Estimates for ideal, clean interfaces

compound	functional	remark	result
Pnnm PtGe2(010)/R-3m CuAlO2(11-20) interface	ML-r²SCAN+rVV10	this method failed a lab check: work of separation	work of separation per unit area 0.95 J/m²
P63mc MoN(11-20) on Cmc21 Si2N2O(100)	ML-r²SCAN+rVV10	this method failed a lab check: work of separation	work of separation per unit area 3.18 J/m²
Fd-3m LaRh2(111)/P3121 IrGe4(0001) interface	ML-r²SCAN+rVV10	-	work of separation per unit area 3.3 J/m²
P42/mnm MoO2(101)/I4/mcm KInTe2(211) interface	ML-r²SCAN+rVV10	this method failed a lab check: work of separation	work of separation per unit area 0.86 J/m²
MoSi2(101) covered by Co(0001)	ML-r²SCAN+rVV10	this method has passed no lab check, and failed one on pairs that react	interface separation energy 4.17 J/m²
Pm-3m CoGa(110)/Pm-3m Ti3AlC(100) interface	ML-r²SCAN+rVV10	-	work of separation per unit area 3.55 J/m²
Pm-3m YbIn(111) on Fd-3m YRh2(111)	ML-r²SCAN+rVV10	-	work of separation per unit area 3.1 J/m²
C2/c SrAl4O7(110)/P2/c GdTaO4(010) interface	ML-r²SCAN+rVV10	-	work of separation per unit area 1.64 J/m²
P-421c Pd4Se(100) on R-3m CaCN2(11-20)	ML-r²SCAN+rVV10	this method failed a lab check: work of separation	work of separation per unit area 1.05 J/m²
Fm-3m LaTe(100)/I-42m Cu2CdGeTe4(001) interface	ML-r²SCAN+rVV10	this method failed a lab check: work of separation	work of separation per unit area 1.23 J/m²
anatase-type TiO2(001) covered by Pb(001)	ML-r²SCAN+rVV10	this method failed a lab check: a work of adhesion's change between two substrates	interface separation energy 0.51 J/m²
Fm-3m Cu(100) on I-42d CuBS2(110)	ML-r²SCAN+rVV10	this method failed a lab check: work of separation	work of separation per unit area 1.18 J/m²
Pm-3m YZn(111)/R-3m Ba3V2O8(0001) interface	ML-r²SCAN+rVV10	this method failed a lab check: work of separation	work of separation per unit area 0.89 J/m²
Re(0001) on MgWO4(010) (wolframite structure)	ML-r²SCAN+rVV10	this method failed a lab check: a work of adhesion's change between two substrates	interface separation energy 1.1 J/m²
P-6m2 WC(11-20)/P-3m1 Ba5Nb4O15(0001) interface	ML-r²SCAN+rVV10	this method failed a lab check: work of separation	work of separation per unit area 1.97 J/m²
I41md NbAs(103)/Immm Nb3B4(001) interface	ML-r²SCAN+rVV10	-	work of separation per unit area 3.8 J/m²